{"compound": "Cd1 Cs1 Ir1 P2", "space_group": "I-4m2, tetragonal", "method": "ML-DFT-r2SCAN", "states at Fermi level with spin-orbit coupling [per eV per atom]": 0.40}
{"compound": "Ag1 Cs1 Te3 Zr1", "space_group": "Cmcm, orthorhombic", "method": "ML-r2SCAN+rVV10", "states at Fermi level with spin-orbit coupling [per eV per atom]": 0.039}
{"compound": "O4 P1 Se3 Sr8", "space_group": "R-3m, rhombohedral", "method": "ML-r2SCAN+rVV10", "states at Fermi level with spin-orbit coupling [per eV per atom]": 0.27}
{"compound": "Al4 Co2 Ir1 Sr1", "space_group": "P4/mmm, tetragonal", "method": "ML-DFT-r2SCAN", "states at Fermi level with spin-orbit coupling [per eV per atom]": 0.40}